Estimated by a model fitted to DFT

Task: estimate the ML-predicted r2SCAN+rVV10 result for cubic ScSe (100) on an orthorhombic Ga (100) substrate.
Answer: interfacial work of separation 1.27 J/m2

Q: What does ML-predicted r2SCAN+rVV10 give for cubic HfMo2 (111) on a tetragonal V5Si3 (101) substrate?
A: The interfacial work of separation is 5.38 J/m2.

Task: estimate the ML-predicted r2SCAN+rVV10 result for tetragonal KAgO (101) on an orthorhombic Mg2PN3 (100) substrate.
Answer: interfacial work of separation 0.83 J/m2

Q: What does ML-predicted r2SCAN+rVV10 give for hexagonal YB2 (10-11) on a trigonal Nd2O3 (0001) substrate (remark: this method failed a lab check: work of separation)?
A: The interfacial work of separation is 1.53 J/m2.

Q: What does ML-predicted r2SCAN+rVV10 give for P-6m2 NbN(10-11) on Fd-3m Si(100) (remark: this method failed a lab check: work of separation)?
A: The interfacial work of separation is 2.72 J/m2.

Q: What does ML-predicted r2SCAN+rVV10 give for rhombohedral Sb (0001) on a tetragonal FePt (001) substrate?
A: The interfacial work of separation is 2.29 J/m2.

Task: estimate the ML-predicted r2SCAN+rVV10 result for tetragonal MoO2 (001) on a tetragonal ZnGeAs2 (100) substrate (remark: this method failed a lab check: work of separation).
Answer: interfacial work of separation 0.89 J/m2

Task: estimate the ML-predicted r2SCAN+rVV10 result for Pm-3m K3AuO(100) on Pna21 CdP2(010).
Answer: interfacial work of separation 1.54 J/m2

Task: estimate the ML-predicted r2SCAN+rVV10 result for orthorhombic Mo2C (101) on a rhombohedral RbErO2 (0001) substrate (remark: this method failed a lab check: work of separation).
Answer: interfacial work of separation 0.53 J/m2

Task: estimate the ML-predicted r2SCAN+rVV10 result for cubic PrN (100) on a cubic PbTiO3 (100) substrate.
Answer: interfacial work of separation 1.45 J/m2

Task: estimate the ML-predicted r2SCAN+rVV10 result for cubic C (111) on a trigonal Mg3Sb2 (10-11) substrate.
Answer: interfacial work of separation 1.82 J/m2

Task: estimate the ML-predicted r2SCAN+rVV10 result for monoclinic MoTe2 (001) on a cubic CdTe (111)A substrate (remark: this method failed a lab check: work of separation).
Answer: interfacial work of separation 0.27 J/m2

Q: What does ML-predicted r2SCAN+rVV10 give for Pm-3m CsBr(110) on C2/m AlNbO4(110)?
A: The interfacial work of separation is 0.65 J/m2.

Q: What does ML-predicted r2SCAN+rVV10 give for cubic TiIr3 (100) on a cubic Cu3TaS4 (100) substrate (remark: this method failed a lab check: work of separation)?
A: The interfacial work of separation is 2.09 J/m2.

Q: What does ML-predicted r2SCAN+rVV10 give for Nb(110) on Bi2O3(−101) (bismite structure) (remark: this method failed a lab check: a work of adhesion's change between two substrates)?
A: The interfacial work of separation is 2.63 J/m2.

Q: What does ML-predicted r2SCAN+rVV10 give for a film of Ce (001) on Nb-terminated Nb2AlC (0001) (211 MAX type) (remark: this method has passed no lab check, and failed one on pairs that react)?
A: The interfacial work of separation is 3.39 J/m2.